Estimated by a model fitted to DFT

Task: estimate the ML-predicted r2SCAN+rVV10 result for a cubic Bi2Ir2O7(100)/cubic MgAu(100) stack.
Answer: work of separation (WoS) 3.24 J/m2

Q: What does ML-predicted r2SCAN+rVV10 give for a cubic VTc(100)/tetragonal Cu2ZnGeTe4(001) stack (remark: this method failed a lab check: work of separation)?
A: The work of separation (WoS) is 3.02 J/m2.

Task: estimate the ML-predicted r2SCAN+rVV10 result for a cubic VIr3(110)/cubic TiRe(111) stack.
Answer: work of separation (WoS) 6.47 J/m2

Task: estimate the ML-predicted r2SCAN+rVV10 result for a hexagonal SrAg5(0001)/trigonal NiTe2(0001) stack.
Answer: work of separation (WoS) 1.29 J/m2